Estimated by a model fitted to DFT

Crystal & Case & Method & Remark & +4/+3 thermodynamic level (from VBM) [eV] \\
\hline
monoclinic HfO2 & Li interstitial paired with an interstitial Cr atom at nearest-neighbour distance & ML-estimated HSE06 & shallow levels aren't counted & 1.93 \\